Estimates, from a fitted model

For comparison, Mn2S2O13 has an ML-estimated bandgap of 1.67 eV.
barium pyroborate? ML-estimated bandgap is 5.59 eV.
The ML-estimated fundamental band gap of In0.75Ag1.75Bi0.25Sb5.75Se11 lies near 0.96 eV.
Correction: the ML-estimated band gap of Cs2RbFeCl6 is 2.61 electron volts.